Machine-learning estimates, not calculations

MAX-phase Ti2GaN(0001) with a hexagonal ZrB2(10-11) overlayer by estimated r²SCAN+rVV10 => work of separation 4.23 J/m2
Pnma FeB(210) on P-6m2 MoC(10-10) by estimated r²SCAN+rVV10 => work of separation 4.39 J/m2